Learned estimates of DFT results for possibly hypothetical materials

| compound | symmetry | case | functional | remark | ionization potential [eV] |
|---|---|---|---|---|---|
| Na8As2S | C2/m | (20-1) surface | ML-r2SCAN | - | 2.65 |
| ordered Zn0.25Cd0.75S | R3m | (11-20) surface | ML-r²SCAN+rVV10 | - | 6.27 |
| WSe3 (tungsten triselenide) | P2_1/c | (011) surface | ML-r2SCAN | - | 5.21 |
| ZrSnO4 (zirconium tin oxide) | P2/c | (010) surface | ML-r²SCAN+rVV10 | - | 7.44 |
| Ag2CdGeS4 | I-42m | (001) surface | ML-r²SCAN+rVV10 | - | 5.39 |
| AcSb3Te6 | R-3m | (0001) surface | ML-r²SCAN+D4 | - | 5.53 |
| Cu2Nb2O7 | Cmcm | (010) surface | ML-r²SCAN+U+rVV10 | - | 7.52 |
| RbGdZnSe3 | Cmcm | (111) surface | ML-r²SCAN+rVV10 | - | 5.00 |
| SrLaGaO4 (strontium lanthanum gallate) | Cmcm | (023) surface | ML-r2SCAN | - | 5.03 |
| Ca3MoN4 | Pmn21 | (010) surface | ML-r2SCAN | - | 3.12 |
| Cd3S2Se | Imm2 | (021) surface | ML-r²SCAN+rVV10 | - | 6.16 |
| Ag3TaTe4 (silver tantalum telluride) | P-43m | (100) surface | ML-r2SCAN | - | 4.37 |
| NaZn2ScS4 (sodium zinc scandium sulfide) | Pmn2_1 | (110) surface | ML-r²SCAN+rVV10 | - | 6.10 |
| K5Bi4InTeS9 | R3m | (11-20) surface | ML-r²SCAN+rVV10 | - | 4.47 |
| FeH3C4PO4 | Cc | (11-1) surface | ML-r²SCAN+rVV10 | - | 6.02 |
| Zn2BeTe3 (zinc beryllium telluride) | Cc | (010) surface | ML-r²SCAN+rVV10 | - | 5.45 |
| Zn2V2O7 (zinc pyrovanadate) | P-1 | (11-1) surface | ML-r2SCAN | - | 7.55 |
| NH4HCO2 | Pc | (110) surface | ML-r2SCAN | - | 5.94 |
| GaBiO3 (gallium bismuth oxide) | P2_1/c | (10-1) surface | ML-r2SCAN | - | 5.66 |
| Tl2PbTeS4 | C2/c | (100) surface | ML-r²SCAN+rVV10 | - | 4.76 |
| Nd2O3 | C2/m | (20-1) surface | ML-r²SCAN+rVV10 | 4f levels left out | 5.97 |
| KSb2Se4 | P-1 | (001) surface | ML-r2SCAN | - | 4.34 |
| Li4WS5 (lithium tungsten sulfide) | I4 | (110) surface | ML-r2SCAN | - | 5.76 |
| wurtz-stannite Li2CdSnS4 | - | (010) surface | ML-r2SCAN | - | 6.33 |